Values estimated by a neural network for possibly hypothetical materials.

Crystal; Symmetry; System; Theory; Remark; Result
ScSi2O6; R-3; -; ML-r²SCANh; without LO-TO splitting; top optical phonon 1084 cm-1
K2S(111)/S(10-10) [P3121] stack; -; -; ML-r²SCAN+rVV10 with HSE06 band edges; -; valence offset (film less substrate) 0.98 eV
C8H12ClNSi6; P-1; -; ML-HSE06 hybrid DFT; -; predicted band gap 4.24 eV
Rh3PS2; P-3m1; -; ML-HSE06 hybrid DFT; -; predicted band gap 0.00 eV
C14H22Cd2N6O12; P-1; Bi substituting for O; ML-HSE06 hybrid DFT; further charges may be stable; transition level above valence band (+1/0) 2.42 eV
largely disordered PbTa electrode on HfO2; -; -; ML-r2SCAN meta-GGA; "a learned potential made the glass; this method failed a lab check"; effective work function 4.01 eV
Tc in Pt at 600 K; -; -; ML-r2SCAN meta-GGA; -; free energy of segregation to grain boundaries 0.01 eV
interface between Hf5Sn3 and AlGaSb2(110); -; -; ML-r²SCAN with HSE06 band edges; this method failed a lab check; electron barrier 0.38 eV
Sc0.7Hf0.3OP0.43 on GaN; -; -; ML-r²SCAN with hybrid band edges; "a learned potential made the glass; this method failed a lab check"; electron barrier 1.05 eV
interface of GaAs1−xSbx (x = 0.875) with AlxGa1−xSb (x = 0.25) (substrate: ZnTe(001)); -; -; ML-HSE06 with spin–orbit coupling; this method failed a lab check; electron barrier from the first layer into the second 0.36 eV
TiRhGa5; P4/mmm; (203) slab; ML-RPBE; -; adsorption energy of S by RPBE -1.32 eV
Na2Sr4(O2)5; C2/m; -; ML-HSE06 hybrid DFT; -; predicted band gap 4.51 eV
silver lanthanum molybdate; I-4; -; ML-r2SCAN meta-GGA; -; mean electron mass 1.91 m_e
NbTe4(100) grown on cubic C(110), coincidence cell 2; -; -; ML-r²SCAN+rVV10; this method failed a lab check; work of separation 1.35 J/m²
R-3m KLuS2(0001) on I-42m Ag2BaGeS4(100); -; -; ML-r²SCAN+rVV10 with HSE06 band edges; -; valence offset (film less substrate) 1.39 eV
interface between ScNi2Ga and diamond(110); -; -; ML-r2SCAN meta-GGA; -; interface energy 3.49 J/m²
SrAu2InPd; P4/nmm; -; ML-r2SCAN meta-GGA; -; plasma frequency 4.79 eV
LaZn2As2; P-3m1; (10-11) slab; ML-r2SCAN meta-GGA; -; adsorption energy of F by r2SCAN -1.94 eV
silicon carbide; P63mc; P substituting for Si; ML-HSE06 hybrid DFT; further charges may be stable; transition level above valence band (0/-1) 3.22 eV
GaGeSbSe; Pc; (032) surface; ML-r²SCAN+rVV10; -; ionization energy 5.05 eV
Ti in the Mo matrix (T = 600 K); -; -; ML-r2SCAN meta-GGA; -; free energy of segregation to grain boundaries -0.10 eV
Ba2FeCrO5; I212121; -; ML-HSE06 hybrid DFT; -; electronic permittivity 4.43
interface of In0.125Ga0.875As0.1875Sb0.8125 with In0.125Al0.375Ga0.5Sb (substrate: GaSb(001)); -; -; ML-HSE06 with spin–orbit coupling; this method failed a lab check; electron barrier from the first layer into the second 0.60 eV
BaSn(PO4)2; P-3; -; ML-HSE06 hybrid DFT; -; predicted band gap 5.99 eV